According to ML-hybrid DFT (HSE06), Nb3InGa2W3S15 (Pm, no. 6) has an estimated band gap of 1.08 eV.
According to an ML model of an optimally tuned hybrid with spin-orbit coupling, LiTlGaS4 (lithium thallium gallium sulfide) (P-3m1, no. 164) has an estimated band gap of 1.46 eV.
At the ML-hybrid DFT (HSE06) level, AuGa3O6 (P2/m) shows an estimated band gap of 2.95 eV.
At the ML-hybrid DFT (HSE06) level, La2BS3N (P3m1, no. 156) shows an estimated band gap of 2.86 eV.
According to ML-hybrid DFT (HSE06), CaGa14HfAs16 (P-3m1) has an estimated band gap of 0.40 eV.
At the ML-hybrid DFT (HSE06) level, SrTi7NbO10 (C2) shows an estimated band gap of 0.24 eV.
At the ML-DD-r²SCANH level, Ge6S7 (R3, no. 146) shows an estimated band gap of 2.39 eV.
At the ML-DD-r²SCANH level, K2Mg5B4N8 (C2/c) shows an estimated band gap of 4.98 eV.